Estimates, from a fitted model

For each compound: ML-estimated elastic stiffness constant C44 [GPa]; ML-estimated modulus of rigidity [GPa]; ML-estimated bulk modulus [GPa]; ML-estimated formation enthalpy [eV/atom]
Al2Ba3O6, 36.3, 42, 95, -3.3
SrLi3Y3S7, 31.1, 33, 53, -2.2
YBr2B2C, 9.0, 24, 37.1, -1.0
BaCsF6NaNi, 22.2, 26, 44.8, -3.1
HfC0.4714Si0.5106, 134, 110, 186, -0.9
Ni3.04Pt0.616Al0.264Ta0.08, 116, 80, 216, -0.23
CCaF3, 17.8, 21, 46.8, -2.9
Zr0.3Ti0.7O2, 78, 80, 173, -3.4
elemental fluorine (Fm-3m, No. 225), 1.58, 3.7, 4.10, -0.16
Te2TlTm, 25.0, 20, 33.5, -1.1
C2Ho2O7, 49.8, 54, 122, -2.8
Cd3Cs4H10, 7.5, 9, 13.3, -0.19
As3BiZn4, 24.2, 33, 63, -0.16
Al0.8Co6.32W0.792Mo0.088, 155, 100, 209, -0.09
Mn2.18Zn0.25Fe0.47Ca0.12Al1.98Si3O12, 95, 100, 180, -2.9
RuSi0.57Ge0.43 (P213, No. 198), 119, 90, 197, -0.53
Al0.6Ga0.4Sb, 36.0, 31, 57, -0.25
B2GdNi2Tb, 49.9, 55, 115, -0.51
Al4Dy6O15 (R3, No. 146), 81, 76, 153, -3.7
potassium calcium trifluoride, 20.5, 28, 50, -3.7
TiVGa, 76, 68, 132, -0.37
Na2S4Zn3, 19.9, 22, 43.0, -1.1
CrCoRh, 152, 110, 207, -0.04
C12Zr, 96, 150, 186, 0.05
BaNi3, 22.7, 29, 73, -0.07
KN2.8O0.2 (I4/mcm, No. 140), 8.2, 11, 18.9, -0.16